Neural-network predictions for materials that may not exist.

compound	symmetry	functional	ΔE_f [eV/atom]
Ca₂Sc₅Zn₂P₃Au₃	No. 194	ML-r2SCAN meta-GGA	-1.0